Learned estimates of DFT results for possibly hypothetical materials (not first-principles results):

ML-r²SCAN gives the Ir/CdS(0001) interface an energy per unit interface area of 1.52 J m-2.